Surrogate-model predictions

{"formula": "SrCl2(111) on a SrHCl(001) substrate", "xc": "ML-estimated r2SCAN+rVV10", "work of separation [J/m²]": 0.3}
{"formula": "Sb2Te(0001) on a NbSb2(20-1) substrate", "xc": "ML-estimated r2SCAN+rVV10", "work of separation [J/m²]": 0.5}
{"formula": "Ca2Ge(001) on a CaWO4(001) substrate", "xc": "ML-estimated r2SCAN+rVV10", "work of separation [J/m²]": 0.9}
{"formula": "TaON(100) on a RuAl2(101) substrate", "xc": "ML-estimated r2SCAN+rVV10", "work of separation [J/m²]": 1.7}
{"formula": "Pmmn RuB2(100) on Pm-3m RuAl(110)", "xc": "ML-estimated r2SCAN+rVV10", "work of separation [J/m²]": 5.1}
{"formula": "Cr(100) on a NbTe4(100) substrate", "xc": "ML-estimated r2SCAN+rVV10", "work of separation [J/m²]": 1.8}
{"formula": "Hf(10-10) on a WB2(0001) substrate", "xc": "ML-estimated r2SCAN+rVV10", "work of separation [J/m²]": 6.3}
{"formula": "TiSe(10-10) on an AgSbF6(100) substrate", "xc": "ML-estimated r2SCAN+rVV10", "remark": "this method failed a lab check: work of separation", "work of separation [J/m²]": 0.7}